Au(100)/ML ZrS3 contact by ML-r²SCAN+rVV10 with HSE06 band edges (remark: this method failed a lab check) -> electron barrier height 0.17 eV
PtTe/ML PtTe2 contact by ML-r²SCAN+rVV10 with HSE06 band edges (remark: this method failed a lab check) -> electron barrier height 0.79 eV
CuZn(110)/ML BiOI contact by ML-r²SCAN+rVV10 with HSE06 band edges (remark: this method failed a lab check) -> electron barrier height -0.32 eV
monolayer MoTe2 on graphite by ML-r²SCAN+rVV10 with HSE06 band edges (remark: this method failed a lab check) -> electron barrier height 0.85 eV
AuAl2(111)/ML PtSe2 contact by ML-r²SCAN+rVV10 with HSE06 band edges (remark: this method failed a lab check) -> electron barrier height 0.88 eV
monolayer GeS on Pb(100) by ML-r²SCAN+rVV10 with HSE06 band edges (remark: this method failed a lab check) -> electron barrier height 0.88 eV
monolayer MoS2 on NbC(100) by ML-r²SCAN+rVV10 with HSE06 band edges (remark: this method failed a lab check) -> electron barrier height 0.19 eV
HfTe2/ML HfSe2 contact by ML-r²SCAN+rVV10 with HSE06 band edges (remark: this method failed a lab check) -> electron barrier height 0.26 eV
HfN(100)/ML GaTe contact by ML-r²SCAN+rVV10 with HSE06 band edges (remark: this method failed a lab check) -> electron barrier height 0.39 eV
monolayer α-In2Se3 (tetrahedral In down) on W(111) by ML-r²SCAN+rVV10 with HSE06 band edges (remark: this method failed a lab check) -> electron barrier height 0.38 eV
Os(0001)/ML PtS2 contact by ML-r²SCAN+rVV10 with HSE06 band edges (remark: this method failed a lab check) -> electron barrier height 1.26 eV
Sb(01-12)/ML MoSSe (S side down) contact by ML-r²SCAN+rVV10 with HSE06 band edges (remark: this method failed a lab check) -> electron barrier height 0.24 eV
Bi(0001)/ML arsenene contact by ML-r²SCAN+rVV10 with HSE06 band edges (remark: this method failed a lab check) -> electron barrier height 0.52 eV
Rh(111)/ML PtSe2 contact by ML-r²SCAN+rVV10 with HSE06 band edges (remark: this method failed a lab check) -> electron barrier height 1.17 eV
Sn(100)/ML h-BN contact by ML-r²SCAN+rVV10 with HSE06 band edges (remark: this method failed a lab check) -> electron barrier height 2.83 eV
Tl(10-10)/ML HfSe2 contact by ML-r²SCAN+rVV10 with HSE06 band edges (remark: this method failed a lab check) -> electron barrier height 0.18 eV
Nb(110)/ML MoSSe (Se side down) contact by ML-r²SCAN+rVV10 with HSE06 band edges (remark: this method failed a lab check) -> electron barrier height 0.88 eV
monolayer MoTe2 on Pb(111) by ML-r²SCAN+rVV10 with HSE06 band edges (remark: this method failed a lab check) -> electron barrier height 0.44 eV
monolayer MoS2 on WSi2(110) by ML-r²SCAN+rVV10 with HSE06 band edges (remark: this method failed a lab check) -> electron barrier height 0.50 eV
RuO2(110)/ML ZrSe3 contact by ML-r²SCAN+rVV10 with HSE06 band edges (remark: this method failed a lab check) -> electron barrier height 0.58 eV
Ta(110)/ML GaS contact by ML-r²SCAN+rVV10 with HSE06 band edges (remark: this method failed a lab check) -> electron barrier height 1.61 eV
monolayer MoS2 on Mg(0001) by ML-r²SCAN+rVV10 with HSE06 band edges (remark: this method failed a lab check) -> electron barrier height 0.39 eV
monolayer HfS2 on Tl(10-10) by ML-r²SCAN+rVV10 with HSE06 band edges (remark: this method failed a lab check) -> electron barrier height 0.24 eV
Td-WTe2/ML WSi2N4 contact by ML-r²SCAN+rVV10 with HSE06 band edges (remark: this method failed a lab check) -> electron barrier height 1.58 eV
Pd(100)/ML SnS contact by ML-r²SCAN+rVV10 with HSE06 band edges (remark: this method failed a lab check) -> electron barrier height 0.84 eV
Ru(10-10)/ML ZrSe3 contact by ML-r²SCAN+rVV10 with HSE06 band edges (remark: this method failed a lab check) -> electron barrier height 0.16 eV
Bi(0001)/ML SnS2 contact by ML-r²SCAN+rVV10 with HSE06 band edges (remark: this method failed a lab check) -> electron barrier height 0.20 eV
monolayer GaSe on Sb(01-12) by ML-r²SCAN+rVV10 with HSE06 band edges (remark: this method failed a lab check) -> electron barrier height 0.86 eV
monolayer Bi2Te3 on Cd(0001) by ML-r²SCAN+rVV10 with HSE06 band edges (remark: this method failed a lab check) -> electron barrier height -0.80 eV
monolayer SnO on TaSe2 by ML-r²SCAN+rVV10 with HSE06 band edges (remark: this method failed a lab check) -> electron barrier height 3.06 eV
VN(100)/ML SnO contact by ML-r²SCAN+rVV10 with HSE06 band edges (remark: this method failed a lab check) -> electron barrier height 1.45 eV
Re(10-10)/ML PtSe2 contact by ML-r²SCAN+rVV10 with HSE06 band edges (remark: this method failed a lab check) -> electron barrier height 1.52 eV